Rough figures, taken from calculations and perturbed at random.

The metastable (+/0) thermodynamic transition level below the conduction band edge that approximate HSE assigns to the hydrogen–magnesium complex (H_i–Mg_Ti) in rutile TiO2 (remark: sensitive to the host's soft mode; the host may rearrange around Mg_Ti–H_i(+1)) is 2.5 eV.
For reference, the approximate HSE metastable (2-/3-) thermodynamic transition level below the conduction band edge for Al on Y's site next to a vacancy of Y in cubic Y2O3 (Ia-3) is about 3.3 eV.
The approximate HSE value of the metastable (3-/4-) thermodynamic transition level below the conduction band edge for the nitrogen–germanium complex (N_O–Ge_La) in A-La2O3 (remark: some electrons of Ge_La–N_O(-4) may be the host's own) is about 1.27 eV.
Turning to magnesium on the titanium site in antiferrodistortive SrTiO3 (remark: sensitive to the host's soft mode; the perfect host can distort, which the reference lacks), the approximate HSE metastable (-/2-) thermodynamic transition level below the conduction band edge amounts to 2.67 eV.
Density functional theory with approximate HSE puts the metastable (+/0) thermodynamic transition level below the conduction band edge for nitrogen on the oxygen site in A-type La2O3 at 3.49 eV.
The short answer is that the approximate HSE metastable (+/0) thermodynamic transition level below the conduction band edge for N on O's site next to N on O's site in MgO (Fm-3m) is 4.2 eV.
Within the approximate HSE approximation, the metastable (-/2-) thermodynamic transition level below the conduction band edge for a zinc–tellurium divacancy (Vac_Zn–Vac_Te) in Te1 Zn1 takes the value 1.3 eV.
Note on the titanium–silicon complex (Ti_Si–Si_C) in 4H-SiC (No. 186): metastable (3+/2+) thermodynamic transition level below the conduction band edge with approximate HSE is 2.63 eV.
For Mg on Zr's site next to Y on Zr's site in monoclinic ZrO2 (P21/c), we find the approximate HSE metastable (2-/3-) thermodynamic transition level below the conduction band edge to be about 3.8 eV.
The approximate HSE number for the metastable (2-/3-) thermodynamic transition level below the conduction band edge of the carbon–carbon complex (C_O–C_O) in ferroelectric orthorhombic HfO2 (remark: a level of C_O–C_O may be missing) is about 0.29 eV.
The approximate HSE result for the metastable (+/0) thermodynamic transition level below the conduction band edge of the carbon–carbon complex (C_As–C_As) in CuAu-I ordered In0.5Ga0.5As (ordered arrangement of the alloy atoms) (remark: the host may rearrange around C_As–C_As(0)) is about 0.1 eV.
The metastable (+/0) thermodynamic transition level below the conduction band edge obtained with approximate HSE for a copper interstitial defect in sapphire (Al2O3) is about -0.37 eV.
Entry for the oxygen–aluminum complex (O_i–Al_La) in hexagonal La2O3 (No. 164): approximate HSE metastable (-/2-) thermodynamic transition level below the conduction band edge = about 3.7 eV.
